ML-r2SCAN+rVV10 with HSE06 band edges predicts that P6_3/mmc TaS2(0001) deposited on P-3m1 La2O3(0001) (remark: this method failed a lab check) has an electron injection barrier of 4.46 eV.

ML-r2SCAN predicts that Y in Al at 800 K has a GB segregation free energy of -0.91 eV.